Approximate values from a learned model for known or invented materials (not calculations)

stack with a mixed oxide of vanadium (75%) and titanium (25%) between amorphous SiO2 and amorphous HfO2 by ML-r2SCAN meta-GGA (remark: a learned potential made the glass; this method failed a lab check; the HfO2 is largely crystalline) → threshold-voltage change (ΔVTH) -0.22 V
stack with a mixed oxide of actinium (50%) and uranium (50%) between amorphous SiO2 and amorphous HfO2 by ML-r2SCAN meta-GGA (remark: a learned potential made the glass; this method failed a lab check; the HfO2 is largely crystalline) → threshold-voltage change (ΔVTH) -0.33 V
stack with a mixed oxide of lutetium (75%) and yttrium (25%) between amorphous SiO2 and amorphous HfO2 by ML-r2SCAN meta-GGA (remark: a learned potential made the glass; this method failed a lab check; the HfO2 is largely crystalline) → threshold-voltage change (ΔVTH) -0.27 V
stack with a mixed oxide of germanium (75%) and zirconium (25%) between amorphous SiO2 and amorphous HfO2 by ML-r2SCAN meta-GGA (remark: a learned potential made the glass; this method failed a lab check; the HfO2 is largely crystalline) → threshold-voltage change (ΔVTH) -0.08 V
stack with a mixed oxide of cerium (75%) and rubidium (25%) between amorphous SiO2 and amorphous HfO2 by ML-r2SCAN meta-GGA (remark: a learned potential made the glass; this method failed a lab check; the HfO2 is largely crystalline) → threshold-voltage change (ΔVTH) -0.74 V
amorphous SiO2/HfO2 with an oxide layer of 75% Sr and 25% Zr by ML-r2SCAN meta-GGA (remark: a learned potential made the glass; this method failed a lab check; the HfO2 is largely crystalline) → threshold-voltage change (ΔVTH) -0.95 V
stack with a mixed oxide of scandium (75%) and tungsten (25%) between amorphous SiO2 and amorphous HfO2 by ML-r2SCAN meta-GGA (remark: a learned potential made the glass; this method failed a lab check; the HfO2 is largely crystalline) → threshold-voltage change (ΔVTH) -0.12 V
stack with a mixed oxide of thallium (75%) and zirconium (25%) between amorphous SiO2 and amorphous HfO2 by ML-r2SCAN meta-GGA (remark: a learned potential made the glass; this method failed a lab check; the HfO2 is largely crystalline) → threshold-voltage change (ΔVTH) -0.98 V
stack with a mixed oxide of lutetium (75%) and tungsten (25%) between amorphous SiO2 and amorphous HfO2 by ML-r2SCAN meta-GGA (remark: a learned potential made the glass; this method failed a lab check; the HfO2 is largely crystalline) → threshold-voltage change (ΔVTH) -0.12 V
stack with a mixed oxide of lanthanum (75%) and barium (25%) between amorphous SiO2 and amorphous HfO2 by ML-r2SCAN meta-GGA (remark: a learned potential made the glass; this method failed a lab check; the HfO2 is largely crystalline) → threshold-voltage change (ΔVTH) -0.89 V
amorphous SiO2/HfO2 stack with an oxide layer whose cations are 50% calcium and 50% thallium at a combined areal density of 3.6×10¹⁴ cm⁻² by ML-r2SCAN meta-GGA (remark: a learned potential made the glass; this method failed a lab check; the HfO2 is largely crystalline) → threshold-voltage change (ΔVTH) -1.03 V
amorphous SiO2/HfO2 with an oxide layer of 75% B and 25% Tc by ML-r2SCAN meta-GGA (remark: a learned potential made the glass; this method failed a lab check; the HfO2 is largely crystalline) → threshold-voltage change (ΔVTH) -0.25 V